ML-DFT-r2SCAN predicts that the (011̄1) surface plane of Li₂SnTe₂ [P3̄m1, trigonal] has a surface energy per unit area of 0.20 J/m2. ML-DFT-r2SCAN predicts that the (001) surface plane of Pd₂GaIn₃ [Pcca, orthorhombic] has a surface energy per unit area of 0.82 J/m2. ML-DFT-r2SCAN gives the (111) surface plane of BaSr₃HfSnO₇S [C2/m, monoclinic] a surface energy per unit area of 0.99 J/m2. ML-DFT (LDA) predicts that the (110) surface plane of LuReN₂ [I4̄2d, tetragonal] has a surface energy per unit area of 1.48 J/m2.